formula, space group, system, theory, ionization potential [eV]
Eu(GaH4)2 (111) surface, Pbcn, from the bulk band edges, ML-r2SCAN, 3.81
Sb2WO6 (111) surface, P4/nmm, from the bulk band edges, ML-HSE06, 6.70
SrSnSiO5, C2/c, "(11-2) surface, from the bulk band edges", ML-r2SCAN, 7.31
BaCu2O3 (001) surface, Pmmn, from the bulk band edges, ML-r2SCAN, 2.03